Every entry in this file is a machine-learned estimate of what the listed functional would return, not a calculated or measured result. Some random noise has been added.

The ML-estimated r2SCAN number for the interface segregation energy (referenced to the dopant inside the semiconductor, negative if the best interface site attracts it) of one Ta atom in an interstitial position at the interface that SiGe(110) forms with Mg (remark: an idealized interface) is -1.39 eV.
The best-site segregation energy (interface minus semiconductor interior) obtained with ML-estimated r2SCAN for the Sb-on-Si substitution at the ZrPt3/SiGe(110) interface (remark: an idealized interface) is -1.0 eV.
Density functional theory with ML-estimated r2SCAN puts the solute segregation energy (energy with the dopant at its preferred interface site less that with it in the semiconductor) for the ZrNi2Ga/Ge(110) interface with a substitutional P atom (remark: an idealized interface) at -1.6 eV.
The dopant segregation energy that ML-estimated r2SCAN assigns to a single Au interstitial in the interfacial region of Pt2Ge (Fe2P type)/Ge(111) (remark: an idealized interface) is about -1.88 eV.
[ML-estimated r2SCAN] The segregation energy (energy change on moving the dopant from inside the semiconductor to its most stable interface site) for Al at an interstitial site at the interface between Sb and Si(001) (remark: an idealized interface) is -2.87 eV.
In ML-estimated r2SCAN, the interface segregation energy (lowest-energy interface site minus semiconductor bulk site) associated with the Sr/Si(110) interface with B substituting for Si (remark: an idealized interface) is -0.8 eV.
If you need the interface segregation energy (referenced to the dopant inside the semiconductor, negative if the best interface site attracts it) for Sn on the Ge sublattice at the NiGa (CsCl type)/Ge(001) interface (remark: an idealized interface), ML-estimated r2SCAN gives -0.3 eV.
The ML-estimated r2SCAN result for the best-site segregation energy (interface minus semiconductor interior) of S substituting for Si at the interface that Si(110) forms with Ti2Cu3 (relaxed from COD 1525232) (remark: an idealized interface) is -3.0 eV.
The ML-estimated r2SCAN result for the minimum segregation energy (interface minus semiconductor interior, at the most favourable site) of substitutional P at the buried interface of Mo3Si (A15)-covered Si(111) (remark: an idealized interface) is -0.4 eV.
Density functional theory with ML-estimated r2SCAN puts the segregation energy (negative when the best interface site is more stable than a site inside the semiconductor) for interstitial Au at the junction of NiSi2 and Ge(001) (remark: an idealized interface) at -2.3 eV.
We consider interstitial Na where Er2Pt meets SiGe(110) (remark: an idealized interface), for which the ML-estimated r2SCAN interface segregation energy is about -0.82 eV.
The entry for the As-on-Ge substitution at the interface between Sc and Ge(110) (remark: an idealized interface) records the ML-estimated r2SCAN interfacial segregation energy as -1.44 eV.
As for the Al-on-Si substitution at the interface of Mg on SiGe(001) (remark: an idealized interface), the interfacial segregation energy with ML-estimated r2SCAN comes out at about -1.94 eV.
